These calculated values have been blurred a little, so none is exact

| Formula | Symmetry | System | Functional | Remark | Result |
|---|---|---|---|---|---|
| HfO2 | Pca21 | C_O-Sr_Hf complex | approximate HSE06 | - | binding energy for all-neutral constituents 5.55 eV |
| wurtzite AlN | - | Ge_Al-V_Al pair | approximate HSE06 | v_Al can rearrange into a lower defect | binding energy with the Fermi level at the conduction band's bottom 0.28 eV |
| Si-I | - | B-on-Si substitution and Cr at an interstitial site side by side | approximate HSE06 | - | binding energy for all-neutral constituents 2.16 eV |
| alpha-Al2O3 | R-3c | Mg at an Al site beside C at an O site | approximate HSE06 | C_O–Mg_Al(+5) may not be converged; C_O(+6) may not be converged | binding energy evaluated at the valence band's top 2.19 eV |
| β-Ga2O3 | C2/m | Zn on Ga's site next to a vacancy of Ga | approximate HSE06 | Zn_Ga–v_Ga(+2) can rearrange into a lower defect; the host may rearrange around Zn_Ga–v_Ga(+2); Zn_Ga–v_Ga can rearrange into a lower defect; v_Ga(+1) can rearrange into a lower defect; the host may rearrange around v_Ga(+1); v_Ga can rearrange into a lower defect | fixed-charge binding energy for Zn_Ga(+1) + v_Ga(+1) → Zn_Ga–v_Ga(+2) 1.08 eV |
| wurtzite GaN | - | C_Ga-Ge_Ga pair | approximate HSE06 | - | equilibrium binding energy at the valence band's top -0.27 eV |
| cubic In2O3 | - | nearest-neighbor pair of a Mg atom occupying an In site and Al replacing an In atom | approximate HSE06 | - | binding energy for Al_In(0) + Mg_In(-1) → Al_In–Mg_In(-1) 0.38 eV |